Within ML-r²SCAN+rVV10, orthorhombic intermetallic Zn4Fe3Ag4Pt9 (space group Cmcm) is found to have a density of 14.6 g/cc.
monoclinic intermetallic Mn2Pd3V2 (space group C2/m) was studied in ML-r2SCAN, where its density equals 8.69 g/cc.
Within ML-r2SCAN, triclinic gold scandium oxide AuSc3O6 (space group P-1) is found to have a density of 6.03 g/cc.
tetragonal intermetallic WFe3Pt2 (space group P4/mmm) was studied in ML-r2SCAN, where its density equals 15.0 g/cc.